Estimated by a model fitted to DFT

ML-predicted r2SCAN+rVV10 run on tetragonal W₅Si₃(110)/413 MAX phase AlTi₄N₃(0001) interface finished: ideal work of separation = 5.3 J m⁻²
ML-predicted r2SCAN+rVV10 run on α-cristobalite-type SiO₂(111) covered by RuAl(110) (remark: this method failed a lab check: a work of adhesion's change between two substrates) finished: ideal work of separation = 0.98 J m⁻²
ML-predicted r2SCAN+rVV10 run on fcc Rh(110)/orthorhombic GeSe(001) interface (remark: this method failed a lab check: work of separation) finished: ideal work of separation = 2.63 J m⁻²
ML-predicted r2SCAN+rVV10 run on tetragonal Zr₃Te(100)/cubic ZrRh₃(110) interface finished: ideal work of separation = 4.54 J m⁻²
ML-predicted r2SCAN+rVV10 run on cubic Rb₂O(110)/cubic MgSe₂(110) interface finished: ideal work of separation = 1.53 J m⁻²
ML-predicted r2SCAN+rVV10 run on tetragonal CaO₂(001)/fluorite ThO₂(111) interface finished: ideal work of separation = 0.77 J m⁻²
ML-predicted r2SCAN+rVV10 run on MgF₂(110) covered by Be(0001) (remark: this method failed a lab check: a work of adhesion's change between two substrates) finished: ideal work of separation = 0.48 J m⁻²
ML-predicted r2SCAN+rVV10 run on cubic Nb₃Sn(111)/cubic CdF₂(111) interface (remark: this method failed a lab check: work of separation) finished: ideal work of separation = 1.58 J m⁻²
ML-predicted r2SCAN+rVV10 run on Im-3m Nb(110) on Pa-3 CuS2(100) finished: ideal work of separation = 4.41 J m⁻²
ML-predicted r2SCAN+rVV10 run on Im-3m K(100) on P63/mmc Os(0001) finished: ideal work of separation = 1.15 J m⁻²
ML-predicted r2SCAN+rVV10 run on Pm-3n Nb3Pt(110) on Pm-3m YPd3(100) finished: ideal work of separation = 4.34 J m⁻²
ML-predicted r2SCAN+rVV10 run on Mo(110) on TiSi2(111) (C49 structure) (remark: this method has passed no lab check, and failed one on pairs that react) finished: ideal work of separation = 4.24 J m⁻²
ML-predicted r2SCAN+rVV10 run on Im-3m Nb(111) on F-43m AlAs(100) (remark: this method failed a lab check: work of separation) finished: ideal work of separation = 3.33 J m⁻²
ML-predicted r2SCAN+rVV10 run on orthorhombic BaPd(010)/cubic YH₂(111) interface finished: ideal work of separation = 0.67 J m⁻²
ML-predicted r2SCAN+rVV10 run on PtSi(011) covered by Pt₃Sn(111) (remark: this method has passed no lab check, and failed one on pairs that react) finished: ideal work of separation = 2.95 J m⁻²
ML-predicted r2SCAN+rVV10 run on rhombohedral Pd₂₀Te₇(112̄0)/tetragonal Hf₃Si₂(100) interface finished: ideal work of separation = 4.15 J m⁻²
ML-predicted r2SCAN+rVV10 run on Pm-3m TiRu(100) on F-43m ZnTe(110) (remark: this method failed a lab check: work of separation) finished: ideal work of separation = 2.2 J m⁻²
ML-predicted r2SCAN+rVV10 run on monoclinic TaTe₂(201̄)/cubic YH₂(111) interface finished: ideal work of separation = 1.35 J m⁻²
ML-predicted r2SCAN+rVV10 run on P4/nmm HfSiS(001) on P6422 TaSi2(0001) finished: ideal work of separation = 1.03 J m⁻²
ML-predicted r2SCAN+rVV10 run on R-3m CuAlO2(01-12) on F-43m ZnSe(110) finished: ideal work of separation = 0.42 J m⁻²
ML-predicted r2SCAN+rVV10 run on orthorhombic NiGe(001)/aragonite-type LaBO₃(101) interface (remark: this method failed a lab check: work of separation) finished: ideal work of separation = 0.82 J m⁻²
ML-predicted r2SCAN+rVV10 run on hexagonal Ti₂AlC(0001)/cubic Ba₃SnO(100) interface finished: ideal work of separation = 2 J m⁻²
ML-predicted r2SCAN+rVV10 run on monoclinic NdS₂(010)/cubic SrO(100) interface finished: ideal work of separation = 0.73 J m⁻²
ML-predicted r2SCAN+rVV10 run on tetragonal AgLaOS(001)/rhombohedral InGaZnO₄(112̄0) interface finished: ideal work of separation = 1.1 J m⁻²
ML-predicted r2SCAN+rVV10 run on P21/m TaS3(10-2) on P42/mnm SnO2(110) (remark: this method failed a lab check: work of separation) finished: ideal work of separation = 0.51 J m⁻²
ML-predicted r2SCAN+rVV10 run on WC-type MoP(101̄1)/orthorhombic Pd₇Se₄(010) interface finished: ideal work of separation = 2.83 J m⁻²
ML-predicted r2SCAN+rVV10 run on Ti(0001) on ZrSiO4(100) (zircon structure) (remark: this method failed a lab check: a work of adhesion's change between two substrates) finished: ideal work of separation = 2.11 J m⁻²
ML-predicted r2SCAN+rVV10 run on hexagonal NbAu₂(101̄1)/monoclinic Nb₆C₅(111̄) interface finished: ideal work of separation = 3.22 J m⁻²
ML-predicted r2SCAN+rVV10 run on monoclinic Pt₃Si(110)/cubic Na₂Se(110) interface (remark: this method failed a lab check: work of separation) finished: ideal work of separation = 1.17 J m⁻²
ML-predicted r2SCAN+rVV10 run on Pm-3m LaZn(111) on P3121 BeF2(10-10) (remark: this method failed a lab check: work of separation) finished: ideal work of separation = 0.86 J m⁻²
ML-predicted r2SCAN+rVV10 run on W₂C(111) covered by Ir(111) (remark: this method has passed no lab check, and failed one on pairs that react) finished: ideal work of separation = 4.4 J m⁻²
ML-predicted r2SCAN+rVV10 run on trigonal Co₂AlSi₂(0001)/M'-GdTaO₄(010) interface (remark: this method failed a lab check: work of separation) finished: ideal work of separation = 0.99 J m⁻²